Estimates for ideal, clean interfaces

Pnnm CrB4(100) on P4/mmm CoPt(100) / ML-predicted r2SCAN+rVV10 / W_sep 4.8 J/m^2
hexagonal Ti2GaC (0001)/hexagonal Hf5Si3 (0001) junction / ML-predicted r2SCAN+rVV10 / W_sep 4.31 J/m^2
cubic CuCl (110)/orthorhombic P (010) junction / ML-predicted r2SCAN+rVV10 / W_sep 0.56 J/m^2
tetragonal ZrSiSe (001)/orthorhombic SrCO3 (101) junction / ML-predicted r2SCAN+rVV10 (remark: this method failed a lab check: work of separation) / W_sep 0.28 J/m^2
Fm-3m LaBi(100) on Fd-3m LaRh2(111) / ML-predicted r2SCAN+rVV10 / W_sep 1.62 J/m^2
Pm-3n V3Sb(111) on P-3m1 CaZn2P2(0001) / ML-predicted r2SCAN+rVV10 (remark: this method failed a lab check: work of separation) / W_sep 2.96 J/m^2
tetragonal CuAl2 (101)/scheelite-type CaZnF4 (101) junction / ML-predicted r2SCAN+rVV10 (remark: this method failed a lab check: work of separation) / W_sep 1.41 J/m^2
rhombohedral YOF (0001)/M-GdNbO4 (22-1) junction / ML-predicted r2SCAN+rVV10 / W_sep 1.42 J/m^2
monoclinic CoGe (100)/orthorhombic K2PtS2 (011) junction / ML-predicted r2SCAN+rVV10 (remark: this method failed a lab check: work of separation) / W_sep 0.57 J/m^2
rhombohedral RbSmSe2 (10-14)/cubic Li2AgSb (110) junction / ML-predicted r2SCAN+rVV10 / W_sep 0.59 J/m^2
Pm-3m YMg(100) on Im-3m Ir3Ge7(100) / ML-predicted r2SCAN+rVV10 / W_sep 3.26 J/m^2
R-3m RbLuO2(0001) on P-3m1 SnSe2(0001) / ML-predicted r2SCAN+rVV10 / W_sep 0.51 J/m^2
orthorhombic Ta5B6 (010)/rhombohedral CuInO2 (01-12) junction / ML-predicted r2SCAN+rVV10 (remark: this method failed a lab check: work of separation) / W_sep 2.45 J/m^2
Fd-3m Si(110) on Cmc21 HfGeTe4(010) / ML-predicted r2SCAN+rVV10 / W_sep 0.8 J/m^2
P42/mnm FeGa3(101) on R-3m Bi2Se3(0001) / ML-predicted r2SCAN+rVV10 / W_sep 0.86 J/m^2
Fm-3m Al(110) on Cmc21 ZrGeTe4(010) / ML-predicted r2SCAN+rVV10 (remark: this method failed a lab check: work of separation) / W_sep 0.54 J/m^2
α-Ti3SiC2 (0001)/NaCl-type KI (100) junction / ML-predicted r2SCAN+rVV10 (remark: this method failed a lab check: work of separation) / W_sep 0.57 J/m^2
cubic LaMg (110)/cubic NaCl (110) junction / ML-predicted r2SCAN+rVV10 (remark: this method failed a lab check: work of separation) / W_sep 0.78 J/m^2
cubic YZn (110)/orthorhombic MoP2 (010) junction / ML-predicted r2SCAN+rVV10 / W_sep 2.43 J/m^2
P63/mmc Mg(0001) on C2/m NbTe2(20-1) / ML-predicted r2SCAN+rVV10 / W_sep 0.79 J/m^2
rhombohedral Ti8C5 (01-12)/cubic SrCl2 (111) junction / ML-predicted r2SCAN+rVV10 (remark: this method failed a lab check: work of separation) / W_sep 0.46 J/m^2
trigonal CuScS2 (11-20)/ReO3-type ScF3 (110) junction / ML-predicted r2SCAN+rVV10 / W_sep 0.79 J/m^2
tetragonal AlInAs2 (112) [zincblende (110)]/cubic ZnAl2O4 (110) junction / ML-predicted r2SCAN+rVV10 / W_sep 1.47 J/m^2
Os (0001) in contact with YVO4 (100) / ML-predicted r2SCAN+rVV10 (remark: this method failed a lab check: a work of adhesion's change between two substrates) / W_sep 1.11 J/m^2
cuprite Cu2O (111)/trigonal Hf2N2S (0001) junction / ML-predicted r2SCAN+rVV10 / W_sep 1.68 J/m^2
Pm-3m HoHg(110) on I41/amd YVO4(110) / ML-predicted r2SCAN+rVV10 (remark: this method failed a lab check: work of separation) / W_sep 1.63 J/m^2
cubic TiPtGe (100)/orthorhombic Sr3Sn2O7 (100) junction / ML-predicted r2SCAN+rVV10 / W_sep 1.95 J/m^2
P63/mmc CuScO2(11-20) on Fm-3m RbF(100) / ML-predicted r2SCAN+rVV10 / W_sep 0.96 J/m^2
monoclinic MgV2O6 (001)/tetragonal ZnF2 (110) junction / ML-predicted r2SCAN+rVV10 / W_sep 0.49 J/m^2
cubic PtAl (111)/monoclinic CuAl (001) junction / ML-predicted r2SCAN+rVV10 / W_sep 3.52 J/m^2
cubic LuMg (100)/rhombohedral HgIn (01-12) junction / ML-predicted r2SCAN+rVV10 / W_sep 2.6 J/m^2
cubic V3Si (110)/tetragonal Na2HgO2 (110) junction / ML-predicted r2SCAN+rVV10 (remark: this method failed a lab check: work of separation) / W_sep 3.59 J/m^2